Estimates, from a fitted model

compound | ML-estimated bulk modulus B [GPa]
Rh₄YGe₁₂: 124
Sb₂CF₁₁: 12.8
AlH₂P₃S: 18.8
Hf0.2MgC0.8N2: 101
NiInZrC (P6₃/mmc, hexagonal): 144
PdCsCl₃: 14.5
Pr2Ce4Se3O8: 100
NaCuSbO4: 81
Nb3Si2: 197
bismuth monosulfide (BiS): 40.1
Ta₃Bi₂AgSrO₁₂: 113
Mn7Ni0.72Pd8.28: 133
Y₀.₈Gd₁.₂O₃: 138
CsCdNi2F7: 62
PdPb₂Br₆: 21.0
CaIF: 24.4
WFeMg₂O₆: 157
BAlCu₂ (Fm3̄m, cubic): 141
Ni2VRh: 220
Co₃KAs₄H₂O₁₆: 65
titanium orthosilicate (TiSiO₄): 173
FeNdC₂: 159
SrCo₄Sb₁₂ (Im3̄, cubic): 91
TeGeP₂: 39.2